README: all listed values are machine-learned estimates of what the stated method would give and should not be cited as calculations or measurements. Some random noise has been added.

The ML-estimated r²SCAN+rVV10 value of the relaxed work of separation for the Nb (110)/anti-CdI2-structured Ta2C (01-11) interface after the addition of an amount of Cr equivalent to 1/2 ML (remark: this method has passed no lab check, and failed one on pairs that react) is 4.40 J/m2.
Next is a phosphorus–chlorine defect pair (PZn–ClS) in zinc-blende ZnS (F-43m, cubic), where ML-estimated DFT-HSE06 puts the binding energy E_b for neutral pair from neutral constituents (energy released on pairing) at 1.5 eV.
At the ML-estimated DFT-HSE06 level, the binding energy (neutral defects, isolated defects minus complex) for a complex of substitutional molybdenum and the hafnium interstitial in Si is 2.62 eV.
With exchange and correlation described by ML-estimated r²SCAN+rVV10, the interfacial work of separation for lithium niobate-structured LiNbO3 (11-20) covered first with Cl at 6.1 atoms per nm² and then with Pt (001) (remark: this method failed a lab check: a work of adhesion's change between two substrates) is 0.3 J/m2.
We report the ML-estimated DFT-r2SCAN dopant segregation energy (best interface site relative to the semiconductor interior, negative if the interface is preferred) for the Pd interstitial at the interface that Ge (110) forms with HfSi (remark: an idealized interface) as -2.42 eV.
Evaluating the E_bind for neutral defects (energy cost of separating the pair) for the Sr_Al–Al_i complex in theta-Al2O3 with ML-estimated DFT-HSE06 gives 6.71 eV.
We report the ML-estimated DFT-r2SCAN segregation energy per dopant atom for the HfN/Ge (110) heterointerface hosting Al on the Ge sublattice (remark: an idealized interface) as about 0.5 eV.
[ML-estimated DFT-r2SCAN] The solute segregation energy (energy with the dopant at its preferred interface site less that with it in the semiconductor) for As at a site normally held by Si at the interface between HfGe2 and Si (001) (remark: an idealized interface) is -0.83 eV.
The value we adopt for the ML-estimated DFT-r2SCAN film-substrate work of separation (including relaxation, with the impurity remaining on the surface where it is more stable) of the Au (111)/Pt-terminated delafossite-structured PtCoO2 (0001) boundary decorated with 4.2 F atoms per square nanometre (remark: not checked against measurements) is 1.4 J/m2.
When C on a host lattice site at the interface between Y3Si5 (AlB2 type with ordered vacancies) and Ge (001) (remark: an idealized interface) is treated with ML-estimated DFT-r2SCAN, the interfacial dopant segregation energy is -1.18 eV.
The work of adhesion (energy per area to part the interface into relaxed surfaces, leaving the impurity where the energy is lower) for the In (101)-on-Mo-terminated cubic perovskite-structured SrMoO3 (001) interface carrying Cl at an areal density of 3.8 nm^-2 (remark: this method has passed no lab check, and failed one on pairs that react), according to ML-estimated r²SCAN+rVV10, is 0.7 J/m2.
In the case of interstitial F next to interstitial Pd in diamond-cubic Ge (Fd-3m), the E_bind (neutral pair from neutral constituents, > 0 is attractive) from ML-estimated DFT-HSE06 is 0.9 eV.
As for one H atom in an interstitial position placed at the Au (fcc)-on-Si (110) interface (remark: an idealized interface), the interface segregation energy with ML-estimated DFT-r2SCAN comes out at about -0.90 eV.
Result for the W_i defect sitting between the CaGe2 (CaSi2 type) film and the Si (111) surface (remark: an idealized interface), ML-estimated DFT-r2SCAN level, bulk-to-interface transfer energy (dopant energy at the best interface site minus that in the semiconductor): -0.5 eV.
For reference, the ML-estimated DFT-HSE06 binding energy (positive if they attract) (between neutral defects) for interstitial C next to interstitial F in zinc-blende SiGe (F-43m, an ordered alloy) is 1.24 eV.
Result for a Pt interstitial defect paired with a substitutional As impurity in cubic diamond (C), ML-estimated DFT-HSE06 level, binding energy E_b for neutral pair from neutral constituents (positive means attraction): about 2.6 eV.
